## triclinic Y$_{3}$InCrS$_{7}$ (space group No. 1)
ML-r²SCAN results
remark: without LO-TO splitting
ω$_{max}$(Γ): 360 cm-1

## tetragonal NdReO$_{5}$ (space group No. 82)
ML-PBE0 results
remark: without LO-TO splitting
ω$_{max}$(Γ): 1010 cm-1

## tetragonal TlBi$_{4}$F$_{13}$ (space group No. 82)
ML-r²SCAN results
remark: without LO-TO splitting
ω$_{max}$(Γ): 442 cm-1

## monoclinic Sr$_{3}$NiO$_{4}$ (space group No. 12)
ML-r²SCAN results
remark: without LO-TO splitting
ω$_{max}$(Γ): 561 cm-1

## CoTiO3 (space group Cc)
ML-r2SCAN+U results
remark: without LO-TO splitting
ω$_{max}$(Γ): 740 cm-1

## AgGaGeS4 (space group I-4)
ML-r2SCAN+rVV10 results
remark: without LO-TO splitting
ω$_{max}$(Γ): 401 cm-1

## monoclinic KCrSnS$_{4}$ (space group No. 6)
ML-r2SCAN+rVV10 results
remark: without LO-TO splitting
ω$_{max}$(Γ): 364 cm-1

## hexagonal GeTiO$_{3}$ (space group No. 186)
ML-r2SCANh results
remark: without LO-TO splitting
ω$_{max}$(Γ): 797 cm-1

## InTiSbO6 (space group P21/c)
ML-HSE06 results
remark: without LO-TO splitting
ω$_{max}$(Γ): 801 cm-1

## ZrNb(AsO4)3 (space group R3c)
ML-r²SCAN results
remark: without LO-TO splitting
ω$_{max}$(Γ): 1074 cm-1

## hexagonal Na$_{2}$Ta$_{2}$Si$_{3}$Ge$_{3}$O$_{18}$ (space group No. 188)
ML-r²SCAN results
remark: without LO-TO splitting
ω$_{max}$(Γ): 1148 cm-1

## hexagonal CaRh$_{6}$Ge$_{4}$ (space group No. 187)
ML-r²SCAN results
remark: without LO-TO splitting
ω$_{max}$(Γ): 282 cm-1